Estimated by a model fitted to DFT

{"formula": "monoclinic HfO2", "case": "Hf vacancy defect complexed with O-site Si", "xc": "estimated HSE06", "remark": "shallow levels aren't counted", "transition level ε(+2/0) measured from the VBM [eV]": 2.84}
{"formula": "4H-SiC", "sg": "#186", "case": "interstitial O complexed with C-site Pd", "xc": "ML-HSE06", "pair binding energy for (Pd(C)-O(i))[+1] formed from Pd(C)[+1] + O(i)[0] (positive if bound) [eV]": 1.34}
{"formula": "theta-Al2O3", "case": "Al vacancy defect complexed with an Al vacancy defect", "xc": "surrogate HSE06", "pair binding energy for (Vac(Al)-Vac(Al))[−3] formed from Vac(Al)[−2] + Vac(Al)[−1] (positive if bound) [eV]": 0.08}
{"formula": "monoclinic ZrO2", "sg": "P21/c", "case": "Si on Zr's site next to W on Zr's site", "xc": "estimated HSE06", "remark": "shallow levels aren't counted", "transition level ε(−2/−3) measured from the VBM [eV]": 5.19}